These calculated values have been blurred a little, so none is exact

crystal & space group & case & theory & remark & result \\
\hline
wurtzite GaN & - & Fe on Ga's site next to interstitial Li & approximate HSE06 & - & binding energy of the neutral pair 1.3 eV \\
baddeleyite (ZrO2) & - & Ga atom occupying a Zr site next to substitutional La on the Zr sublattice & approximate HSE06 & - & energy lowering upon pairing, Ga_Zr(-1) + La_Zr(-1) → Ga_Zr–La_Zr(-2) 0.38 eV \\
In0.5Ga0.5As, with In and Ga in alternate (001) planes (the real alloy is mostly random) & - & Te occupying one As site and Zn at a site normally held by Ga side by side & approximate HSE06 & - & binding energy of the neutral pair 0.54 eV \\
4H-SiC & - & carbon atom at an interstitial site beside a titanium atom occupying a silicon site & approximate HSE06 & - & binding energy (positive if they attract) (Ti_Si(0) + C_i(-1) → Ti_Si–C_i(-1)) 1.39 eV \\
Hf0.5Zr0.5O2 in hafnia's polar orthorhombic form, with Hf and Zr in alternate (001) planes & - & C atom occupying an O site next to a vacant O site & approximate HSE06 & - & binding energy (positive if they attract) (C_O(0) + v_O(+2) → C_O–v_O(+2)) 1.36 eV \\
polar orthorhombic HfO2 & - & Mg substituting for Hf as a nearest neighbour of Y at a site normally held by Hf & approximate HSE06 & the host may rearrange around Mg_Hf(0) & binding energy (positive if they attract) (between neutral defects) 1.11 eV \\
silicon & - & Na_i interstitial beside In substituting for Si & approximate HSE06 & - & binding energy with the Fermi level at the valence band's top 0.46 eV \\
zinc-blende SiGe & - & C on the Si sublattice with the Si vacancy as its nearest neighbour, an ordered alloy & approximate HSE06 & C_Si–v_Si(0) can rearrange into a lower defect; C_Si–v_Si can rearrange into a lower defect; C_Si(0) can rearrange into a lower defect & pair binding energy at total charge 0 0.17 eV \\
wurtzite AlN & P63mc & complex of Si at an Al site and a N interstitial & approximate HSE06 & - & neutral binding energy 4.01 eV \\
crystalline InGaZnO4, with Ga and Zn ordered in rows & - & nearest-neighbour pair of the Si_Ga substitutional defect and F substituting for O & approximate HSE06 & - & binding energy, neutral complex from neutral partners -0.21 eV \\
argutite (GeO2) & - & first-neighbour pair formed by the Al_Ge substitutional defect and Ga substituting for Ge & approximate HSE06 & - & binding energy (positive if they attract) (Al_Ge(-1) + Ga_Ge(-1) → Al_Ge–Ga_Ge(-2)) -0.26 eV \\
wurtzite BeO & P63mc & single Be vacancy and a vacancy on the Be sublattice side by side & approximate HSE06 & v_Be–v_Be(-3) may not be converged; v_Be–v_Be can rearrange into a lower defect & binding energy (positive if they attract) (v_Be(-2) + v_Be(-1) → v_Be–v_Be(-3)) -0.44 eV \\